# ML estimates for real and hypothetical materials (not first-principles results)

We ran ML-r2SCAN with hybrid band edges on the interface between Si0.8Zn0.2Te1.8 and ML WSe2 (remark: a learned potential made the glass; this method failed a lab check) and found that its electron barrier is 0.8 eV.
When amorphous Hf0.8Al0.2O1.9 on 4H-SiC is calculated with ML-r2SCAN with hybrid band edges (remark: a learned potential made the glass; this method failed a lab check), the electron barrier is 1.0 eV.
When the interface between La0.7B0.3O1.5 and ML MoS2 is calculated with ML-r2SCAN with hybrid band edges (remark: a learned potential made the glass; this method failed a lab check), the electron barrier is 3.8 eV.
We ran ML-r2SCAN with hybrid band edges on the interface between Bi2O3 and ML WSe2 (remark: a learned potential made the glass; this method failed a lab check) and found that its electron barrier is 0.4 eV.
We ran ML-r2SCAN with hybrid band edges on amorphous Al2Ba2O5 on monolayer WS2 (remark: a learned potential made the glass; this method failed a lab check) and found that its electron barrier is 3.2 eV.
When the interface between Zr0.6Si0.4O2 and InP is calculated with ML-r2SCAN with hybrid band edges (remark: a learned potential made the glass; this method failed a lab check), the electron barrier is 2.8 eV.
We ran ML-r2SCAN with hybrid band edges on the interface between Be0.7Ti0.3O1.11N0.12 and ML MoTe2 (remark: a learned potential made the glass; this method failed a lab check) and found that its electron barrier is 1.1 eV.
We ran ML-r2SCAN with hybrid band edges on the interface between Nb0.6Ge0.4O2.3 and InGaAs2 (remark: a learned potential made the glass; this method failed a lab check) and found that its electron barrier is 1.8 eV.
We ran ML-r2SCAN with hybrid band edges on amorphous Tm0.7Sr0.3O1.35 on InAlAs2 (remark: a learned potential made the glass; this method failed a lab check; 4f levels left out) and found that its electron barrier is 1.6 eV.
When amorphous Zn0.8Ho0.2O0.8N0.2 on monolayer MoTe2 is calculated with ML-r2SCAN with hybrid band edges (remark: a learned potential made the glass; this method failed a lab check; 4f levels left out), the electron barrier is 0.6 eV.
We ran ML-r2SCAN with hybrid band edges on the interface between Be0.5Lu0.5O0.76N0.33 and GaN (remark: a learned potential made the glass; this method failed a lab check) and found that its electron barrier is 1.4 eV.
When the interface between P0.8Y0.2O2.3 and Si is calculated with ML-r2SCAN with hybrid band edges (remark: a learned potential made the glass; this method failed a lab check), the electron barrier is 3.8 eV.
We ran ML-r2SCAN with hybrid band edges on amorphous TiGeO4 on 4H-SiC (remark: a learned potential made the glass; this method failed a lab check) and found that its electron barrier is 0.3 eV.
We ran ML-r2SCAN with hybrid band edges on the interface between Hf0.6Zn0.4O0.97N0.42 and Ge (remark: a learned potential made the glass; this method failed a lab check) and found that its electron barrier is 1.7 eV.
We ran ML-r2SCAN with hybrid band edges on the interface between YO0.91N0.39 and GaN (remark: a learned potential made the glass; this method failed a lab check) and found that its electron barrier is 0.7 eV.
When the interface between Dy0.8Zn0.2O1.4 and InSb is calculated with ML-r2SCAN with hybrid band edges (remark: a learned potential made the glass; this method failed a lab check; 4f levels left out), the electron barrier is 2.6 eV.